# Properties predicted by machine learning for real and hypothetical materials

compound; symmetry; method; result
ordered AlSe0.5S0.5; #156; ML-r2SCAN; ε∞ (r2SCAN) 5.5
Lu2Zr2Nb4Sn4O21; #44; ML-r2SCAN; modulus of elasticity in shear 67 GPa